# Neural-network predictions for known or invented materials (not calculations)

Task: estimate the ML model of a dielectric-dependent hybrid+SOC result for the junction between β-Al1.5Ga0.5O3 and β-Al1.25Ga0.75O3, pseudomorphic on β-Al0.75In0.5Ga0.75O3(010) (remark: this method failed a lab check).
Answer: CBO (second layer − the first layer) -0.2 eV